Estimated by a model fitted to DFT

We ran ML-predicted r²SCAN+rVV10 on cubic C(100) with a hexagonal SrPd₅(101̄0) overlayer (remark: this method failed a lab check: work of separation) and found that its work of separation is 3.5 J/m². We ran ML-predicted r²SCAN+rVV10 on cubic YP(100) with a hexagonal Sc₅Si₃(0001) overlayer and found that its work of separation is 1.5 J/m².